Machine-learning estimates (not calculations)

With ML-r2SCAN with HSE06's shift, we obtain for a-Si0.61Zn0.39O1.38N0.15 (remark: a learned potential made the glass; this method failed a lab check) a predicted Tauc-plot optical bandgap of 4.39 eV. With ML-r2SCAN with HSE06's shift, we obtain for amorphous As44Se47Te9 (remark: a learned potential made the glass; this method failed a lab check) a predicted Tauc-plot optical bandgap of 1.30 eV. Calculations on non-crystalline 35.4B<sub>2</sub>O<sub>3</sub>·18.5La<sub>2</sub>O<sub>3</sub>·32.3SrO·13.8BaO with ML-r2SCAN with HSE06's shift (remark: a learned potential made the glass; this method failed a lab check) yield a predicted Tauc-plot optical bandgap of 5.86 eV. Calculations on non-crystalline Ti<sub>0.96</sub>Ca<sub>0.04</sub>O<sub>1.425</sub>N<sub>0.356</sub> with ML-r2SCAN with HSE06's shift (remark: a learned potential made the glass; this method failed a lab check) yield a predicted Tauc-plot optical bandgap of 3.33 eV.